The numbers that follow are not calculations or measurements: all are machine-learned estimates of what the specified method would give. Some random noise has been added.

Estimated association energy (energy released on pairing, with all species neutral) for the product of an extra Co atom between lattice sites falling into a vacancy left by a missing Sb atom in GaSb (F-43m) (ML-predicted HSE06): about 2.4 eV.
In this work, the neutral complex binding energy for a single P atom replacing Hf as a nearest neighbour of Si at a site normally held by O in polar orthorhombic HfO2 at the ML-predicted HSE06 level is 5.8 eV.
Applied to a defect pair in rutile SnO2 with Na on the Sn sublattice next to Te on the O sublattice, ML-predicted HSE06 gives the neutral-pair binding energy as 6.5 eV.
We report the ML-predicted HSE06 neutral-pair binding energy for the Ti_W substitutional defect in the first coordination shell of the Sb-on-W substitution in bulk 2H-WS2 as 0.5 eV.
For the nearest-neighbour configuration of the Cd_W substitutional defect and substitutional Te on the S site in monolayer WS2, the defect binding energy (pair and separate parts all uncharged, positive means bound) at the ML-predicted HSE06 level of theory is about 0.9 eV.
Here the binding energy for one Fe atom in place of a host Si atom next to the Cr interstitial in α-quartz SiO2 (remark: all defects neutral) is given by ML-predicted HSE06 as 6.5 eV.
Here the neutral-pair binding energy for a single B atom replacing Ti and Si at a site normally held by O side by side in rutile TiO2 is given by ML-predicted HSE06 as 2.1 eV.
